Estimated by a model fitted to DFT

Formula; Space group; System; Theory; Remark; Result
hexagonal GaN; -; nearest-neighbour pair of the Sc-on-Ga substitution and the La-on-Ga substitution; surrogate HSE06; -; reaction energy gain for La_Ga(0) + Sc_Ga(0) → La_Ga–Sc_Ga(0) 0.03 eV
hexagonal GeO2; -; complex of Ga on the Ge site and Hf substituting for Ge; surrogate HSE06; shallow levels aren't counted; energy of the 0/-1 transition above the valence band top 1.62 eV
β-Si3N4; -; complex of a La atom occupying a Si site and an extra, interstitial Fe atom; ML-estimated HSE06; shallow levels aren't counted; -1/-3 charge-state transition energy above the VBM 5.74 eV
monoclinic HfO2; P21/c; La on the Hf site paired with a missing Hf atom; estimated HSE06; shallow levels aren't counted; -1/-3 thermodynamic level (from VBM) 2.14 eV
4H-SiC; -; first-neighbour pair formed by Sc substituting for C and a single Ga atom replacing Si; ML-predicted HSE06; -; binding energy (attraction positive) for Ga_Si(-1) + Sc_C(0) → Ga_Si–Sc_C(-1) 0.43 eV
A-La2O3; -; Mg_La-Li_i pair; surrogate HSE06; -; binding energy (positive if they attract) (Fermi level at the conduction band's bottom) 0.28 eV
rutile SnO2; -; hydrogen interstitial beside cadmium on the tin site; ML-HSE06; -; binding energy for E_F pinned at mid-gap 1.33 eV
zircon-type HfSiO4; -; Ga_Hf substitution beside C in place of one O atom; estimated HSE06; shallow levels aren't counted; transition level above valence band (+5/+3) 1.82 eV
wurtzite AlN; -; As_N-Hf_Al pair; ML-estimated HSE06; -; binding energy at E_F = the conduction band's bottom 0.75 eV
bulk 2H-MoS2; -; Al_Mo-P_S pair; estimated HSE06; -; neutral-state association energy 0.5 eV
zinc-blende AlAs; -; Al-site Ba with an adjacent Al vacancy carrying total charge -4; ML-estimated HSE06; -; energy barrier for diffusion (excluding formation) 2.4 eV
germanium; -; substitutional P on the Ge sublattice beside O on the Ge site; surrogate HSE06; shallow levels aren't counted; transition level below conduction band (+1/0) 0.29 eV
monoclinic ZrO2; -; complex of one Co atom in an interstitial position and Be at a site normally held by Zr at nearest-neighbour separation; estimated HSE06; -; binding energy with pair and constituents neutral 6.05 eV
rutile TiO2; -; interstitially diffusing Fe, q = +3; surrogate HSE06; -; rate-limiting migration barrier 1.06 eV
CuAu-type InGaAs2; -; C on Ga's site next to Nb on Ga's site, an ordered alloy; ML-predicted HSE06; -; binding energy (positive if they attract) (C_Ga(+1) + Nb_Ga(+2) → C_Ga–Nb_Ga(+3)) -0.38 eV
zinc-blende GaAs; F-43m; Lu_Ga-N_As pair; ML-predicted HSE06; -; binding energy (positive if they attract) (Lu_Ga(0) + N_As(0) → Lu_Ga–N_As(0)) 0.62 eV
zinc-blende InP; -; As on In's site next to interstitial Fe; surrogate HSE06; -; association energy for As_In(0) + Fe_i(+1) → As_In–Fe_i(+1) 0.64 eV
fluorite CeO2; -; Cl atom occupying an O site paired with a V_O vacancy; estimated HSE06; -; binding energy (positive if they attract) (Cl_O(+1) + v_O(+2) → Cl_O–v_O(+3)) 0.3 eV
zircon, ZrSiO4; -; B_Si-C_Si pair; surrogate HSE06; -; neutral binding energy 0.57 eV
HfZrO4; Pc; In_Hf substitution paired with a S_O substitution, an ordered alloy; estimated HSE06; -; energy gain upon In_Hf(-1) + S_O(0) → In_Hf–S_O(-1) 0.47 eV
low quartz (SiO2); -; C interstitial as a nearest neighbour of one K atom in an interstitial position; ML-predicted HSE06; -; complex binding energy, C_i(+1) + K_i(+1) → C_i–K_i(+2) -0.6 eV
BN; F-43m; Br(N) diffusing via V(N) in charge state -1, zinc-blende; ML-predicted r2SCAN; -; rate-limiting migration barrier 7.47 eV
silicon; -; F atom occupying a Si site next to a Cr atom at an interstitial site; ML-HSE06; -; binding energy (positive if they attract) (F_Si(-1) + Cr_i(0) → F_Si–Cr_i(-1)) 2.03 eV
InGaZnO4; P2/m; Mg atom occupying an In site next to a N atom at an interstitial site, an ordered alloy; ML-HSE06; shallow levels aren't counted; transition level for +1/0 relative to the VBM 1.73 eV
rock-salt MgO; -; S_O-Te_O complex; surrogate HSE06; shallow levels aren't counted; (+4/+3) level measured from the valence band maximum 0.4 eV
α-Al2O3; R-3c; C_O-Fe_Al complex; ML-estimated HSE06; shallow levels aren't counted; location of ε(-1/-2) above the valence band edge 5.33 eV
wurtzite ZnO; P63mc; Ga in place of one Zn atom paired with interstitial Na; ML-predicted HSE06; -; neutral binding energy -0.53 eV
Y3Al5O12; Ia-3d; Fe_int(+1), garnet; ML-predicted r2SCAN; -; migration enthalpy 0.65 eV
2H-WSe2; P63/mmc; boron at a tungsten site paired with a fluorine atom at an interstitial site; estimated HSE06; -; neutral complex dissociation energy 0.51 eV
bixbyite In2O3; Ia-3; Sr on In's site next to Te on O's site; ML-HSE06; -; association energy for Sr_In(-1) + Te_O(+2) → Sr_In–Te_O(+1) 1.34 eV
ZrN; Fm-3m; Ag(Zr) diffusing via V(Zr), rock-salt; estimated r2SCAN; -; energy barrier for diffusion (excluding formation) 3.35 eV
rhombohedral LaAlO3; -; interstitial Au in charge state -1; estimated r2SCAN; -; migration barrier 1.16 eV